Surrogate-model predictions

C [Fd-3m], interstitial Fe [+2], diamond-cubic; ML-predicted r2SCAN; rate-limiting migration barrier: 1.96 eV